compound; symmetry; functional; solar absorptance of an opaque sample [%]
LaScNi₂Ga₂; No. 164; ML-r²SCAN; 42
In₂P; No. 194; ML-r2SCAN+rVV10; 40
BaIr4Ga6; P-6m2; ML-r²SCAN; 36
CaYAuSn; No. 81; ML-r²SCAN; 46
Sr₂GaAl₄P₃; No. 128; ML-r²SCAN; 52
Y2GaAl; P21/m; ML-r²SCAN; 50
BeAlCuPt₈W; No. 123; ML-r²SCAN; 36
Zr₄SnSi₇; No. 2; ML-r²SCAN; 43
Mg₆In₅Al; No. 71; ML-r²SCAN; 18
Ba₂CuAg₁₅Au₂I; No. 99; ML-r²SCAN; 31
Sr₂Ni₂Pt₄P; No. 139; ML-r²SCAN; 44
TiFeRhIr; No. 230; ML-r²SCAN; 42
Pd₅Pt₇; No. 12; ML-r²SCAN; 21
Y₆Bi₅Se; No. 12; ML-r2SCAN+rVV10; 61
Cr₉Te₈; No. 225; ML-r²SCAN; 62
Sc2Ga3Sn3; Pmmm; ML-r²SCAN; 27
Eu3Ti2Hg2P4; P-3m1; ML-r²SCAN; 57
ZnGa₂Fe₁₅Ge₆; No. 187; ML-r²SCAN; 41
Sr4Rh3Au; P4/mmm; ML-r²SCAN; 38
LaYPt₂; No. 166; ML-r²SCAN; 46
YbGa₂Mg₂; No. 139; ML-r²SCAN; 38
GdMn₆Nb₄Ga₂; No. 194; ML-r²SCAN; 41
Zr2FeAl3; P63/mmc; ML-r²SCAN; 44
Y3MgNi; P21/m; ML-r²SCAN; 42